Surrogate-model predictions

## orthorhombic Nb₂B₃ (010)/tetragonal Ti₅Si₄ (100)
surrogate r2SCAN+rVV10 results
W_sep: 3.98 J/m^2

## trigonal titanium diselenide (0001)/hexagonal Ti₂AlC (0001)
surrogate r2SCAN+rVV10 results
W_sep: 2.9 J/m^2

## cubic indium monotelluride (111)/cubic LuMg (111)
surrogate r2SCAN+rVV10 results
W_sep: 2.74 J/m^2

## P63/mmc Re(10-10) on Fm-3m LuS(100)
surrogate r2SCAN+rVV10 results
W_sep: 2.46 J/m^2

## hexagonal Ta₄AlC₃ (0001)/hexagonal hafnium (101̄0)
surrogate r2SCAN+rVV10 results
W_sep: 4.42 J/m^2

## cubic aluminum (100)/tetragonal NbRu (101)
surrogate r2SCAN+rVV10 results
W_sep: 3.63 J/m^2

## cubic palladium (100)/trigonal dititanium oxide (101̄0)
surrogate r2SCAN+rVV10 results
W_sep: 5.46 J/m^2

## rhombohedral germanium telluride (112̄0)/tetragonal zirconia (001)
surrogate r2SCAN+rVV10 results
W_sep: 0.35 J/m^2

## orthorhombic chromium tetraboride (101)/cubic sodium chloride (100)
surrogate r2SCAN+rVV10 results
remark: this method failed a lab check: work of separation
W_sep: 0.51 J/m^2

## cubic Co₂MnSn (111)/monoclinic aluminum niobate (001)
surrogate r2SCAN+rVV10 results
remark: this method failed a lab check: work of separation
W_sep: 1.21 J/m^2

## P4/mmm TiAlN2(001) [rock salt (100)] on Fm-3m InTe(100)
surrogate r2SCAN+rVV10 results
W_sep: 1.28 J/m^2

## Ru(0001) on Al-ended Ta2AlC(0001) (211 MAX structure)
surrogate r2SCAN+rVV10 results
remark: this method has passed no lab check, and failed one on pairs that react
W_sep: 4.69 J/m^2